## Ga0.625Al0.375As/InSb0.0625As0.9375 heterostructure grown on GaAs(110)
ML-HSE06+SOC results
remark: this method failed a lab check
valence band discontinuity ΔEv (positive if higher in the first layer): -0.73 eV

## Hf2ThO6 (P2_1/c, monoclinic), vacant O site, at the chemical potential limit most favorable to the defect
ML-r2SCAN with HSE06 band edges results
remark: further charges may be stable
formation energy for EF in the middle of the band gap: -1.16 eV

## CuY2Si (R3m, rhombohedral)
ML-r²SCAN results
mean linear CTE at 300 K: 11.0 ppm/K

## Pd5Ti2Ge (Pbam, orthorhombic)
ML-r²SCAN results
predicted band-gap energy: 0.00 eV

## Sr2GeO4 (Pnma)
ML-r2SCAN+rVV10 results
isotopically pure average lattice thermal conductivity at 300 K (r2SCAN, BTE): 4.9 W/(m·K)

## Cs3AsSe3 (Pm)
ML-r2SCAN+rVV10 results
modulus of rigidity: 6.0 GPa

## InAl2N3 (Cmc21), N vacancy
ML-r2SCAN with HSE06 band edges results
remark: further charges may be stable
donor level (+1/0) above Ev: 3.28 eV

## amorphous Si52Ca26Al15Na7 oxide
ML-r2SCAN with HSE06's shift results
remark: a learned potential made the glass; this method failed a lab check
predicted Tauc-plot optical bandgap: 6.41 eV